These calculated values have been blurred a little, so none is exact

* monoclinic HfO2, F on O's site next to La on Hf's site: approximate HSE06 (remark: the host may rearrange around F_O–La_Hf(+2); the host may rearrange around La_Hf(+1)) binding energy of the +2 complex 0.6 eV